Rough figures, taken from calculations and perturbed at random

baddeleyite-type HfO2, titanium-for-hafnium substitution next to an interstitial nitrogen atom by approximate HSE06 (remark: Ti_Hf–N_i(+5) may not be converged; Ti_Hf–N_i can rearrange into a lower defect; N_i can rearrange into a lower defect) -> pairing energy (positive means attraction) for (Ti_Hf-N_i)⁵⁺ from Ti_Hf⁺ + N_i³⁺ + h⁺ 1.22 eV
Al1 N1, hafnium-for-aluminum substitution next to a lithium-for-aluminum substitution by approximate HSE06 -> pairing energy (positive means attraction) for (Hf_Al-Li_Al)⁺ from Hf_Al⁺ + Li_Al⁰ 0.21 eV
monoclinic ZrO2 [P21/c], C on O's site next to Y on Zr's site by approximate HSE06 (remark: C_O–Y_Zr(+5) may not be converged; C_O(+6) may not be converged) -> pairing energy (positive means attraction) for (C_O-Y_Zr)⁵⁺ from C_O⁶⁺ + Y_Zr⁻ 1.43 eV
beta-Ga2O3 [C2/m], magnesium-for-gallium substitution next to a zinc-for-gallium substitution by approximate HSE06 (remark: the host may rearrange around Mg_Ga–Zn_Ga(+1)) -> pairing energy (positive means attraction) for (Mg_Ga-Zn_Ga)⁺ from Mg_Ga⁰ + Zn_Ga⁺ 0.58 eV
Ga1 N1, missing gallium atom next to an interstitial hydrogen atom by approximate HSE06 -> pairing energy (positive means attraction) for EF at midgap 3.76 eV
CaF2 [Fm-3m], La on Ca's site next to a vacancy of F by approximate HSE06 -> pairing energy (positive means attraction) for neutral pair from neutral constituents 1.3 eV
Si, substitutional palladium dopant next to an interstitial hydrogen atom by approximate HSE06 -> pairing energy (positive means attraction) for EF at the VBM 0.86 eV
ordered Hf0.5Zr0.5O2 [Pc], aluminum-for-zirconium substitution next to a missing oxygen atom, alloy with ordered site occupancy by approximate HSE06 -> pairing energy (positive means attraction) for (Al_Zr-v_O)⁺ from Al_Zr⁻ + v_O²⁺ 1.31 eV
As1 Ga1, indium-for-gallium substitution next to an interstitial hydrogen atom by approximate HSE06 -> pairing energy (positive means attraction) for EF at the VBM -0.02 eV
In1 P1, beryllium-for-indium substitution next to an interstitial hydrogen atom by approximate HSE06 -> pairing energy (positive means attraction) for EF at the VBM 1.5 eV
2H-WS2 [P63/mmc], rhenium-for-tungsten substitution next to a missing tungsten atom by approximate HSE06 (remark: the donor level of Re_W is probably too deep) -> pairing energy (positive means attraction) for (Re_W-v_W)⁻ from Re_W⁺ + v_W²⁻ 1.07 eV
hafnon (HfSiO4), fluorine-for-oxygen substitution next to an interstitial hydrogen atom by approximate HSE06 (remark: some electrons of F_O–H_i(-4) may be the host's own; the host may rearrange around F_O(-1)) -> pairing energy (positive means attraction) for (F_O-H_i)⁴⁻ from F_O⁻ + H_i⁻ + 2 e⁻ 0.86 eV
4H-SiC, magnesium-for-silicon substitution next to a scandium-for-silicon substitution by approximate HSE06 -> pairing energy (positive means attraction) for (Mg_Si-Sc_Si)⁻ from Mg_Si⁰ + Sc_Si⁻ 0.05 eV
C [Fd-3m], substitutional beryllium dopant next to a substitutional oxygen dopant by approximate HSE06 -> pairing energy (positive means attraction) for (Be_C-O_C)⁰ from Be_C⁻ + O_C⁺ 5.47 eV
Ga1 In1 O4 Zn1 [P2/m], fluorine-for-oxygen substitution next to a tin-for-gallium substitution, alloy with ordered site occupancy by approximate HSE06 -> pairing energy (positive means attraction) for (F_O-Sn_Ga)⁰ from F_O⁺ + Sn_Ga⁺ + 2 e⁻ -0.46 eV
Al1 As1, silicon-for-aluminum substitution next to a missing arsenic atom by approximate HSE06 (remark: Si_Al–v_As can rearrange into a lower defect) -> pairing energy (positive means attraction) for (Si_Al-v_As)⁻ from Si_Al⁺ + v_As⁻ + e⁻ 1.18 eV
hexagonal La2O3 [P-3m1], missing lanthanum atom next to an interstitial hydrogen atom by approximate HSE06 (remark: the host may rearrange around v_La–H_i(+1); the host may rearrange around v_La(0)) -> pairing energy (positive means attraction) for (v_La-H_i)⁺ from v_La⁰ + H_i⁺ 1.26 eV
rhombohedral perovskite LaAlO3, strontium-for-lanthanum substitution next to a missing lanthanum atom by approximate HSE06 (remark: Sr_La–v_La(+1) has rearranged away from the named sites; the host may rearrange around Sr_La–v_La(+1); a lower state of Sr_La–v_La(+1) may be missing) -> pairing energy (positive means attraction) for EF at the VBM 0.98 eV
alpha-quartz SiO2 [P3221], magnesium-for-silicon substitution next to a zirconium-for-silicon substitution by approximate HSE06 (remark: Mg_Si–Zr_Si(0) has rearranged away from the named sites; the host may rearrange around Mg_Si–Zr_Si(0); the host may rearrange around Mg_Si(0)) -> pairing energy (positive means attraction) for neutral pair from neutral constituents 2.04 eV
Te1 Zn1, aluminum-for-zinc substitution next to an interstitial hydrogen atom by approximate HSE06 -> pairing energy (positive means attraction) for (Al_Zn-H_i)⁰ from Al_Zn⁺ + H_i⁻ 1.01 eV
Se1 Zn1, missing selenium atom next to a missing zinc atom by approximate HSE06 -> pairing energy (positive means attraction) for neutral pair from neutral constituents 3.8 eV
rutile GeO2 [P42/mnm], fluorine-for-oxygen substitution next to a fluorine-for-oxygen substitution by approximate HSE06 -> pairing energy (positive means attraction) for neutral pair from neutral constituents -0.56 eV
β-Si3N4 [P63/m], C on N's site next to P on Si's site by approximate HSE06 -> pairing energy (positive means attraction) for (C_N-P_Si)⁺ from C_N⁰ + P_Si⁺ 0.5 eV
sapphire (Al2O3), carbon-for-aluminum substitution next to a gallium-for-aluminum substitution by approximate HSE06 (remark: C_Al–Ga_Al(-4) has rearranged away from the named sites; the host may rearrange around C_Al–Ga_Al(-4); C_Al–Ga_Al(-4) may not be converged; the host may rearrange around C_Al(-3)) -> pairing energy (positive means attraction) for (C_Al-Ga_Al)⁴⁻ from C_Al³⁻ + Ga_Al⁻ 2.31 eV